Properties predicted by machine learning (not first-principles results).

ML-r²SCAN+rVV10 run on orthorhombic Ag2CdSiTe3S (Cmce), calculated at 300 K finished: isotopically pure lattice thermal conductivity = 0.48 W/(m K)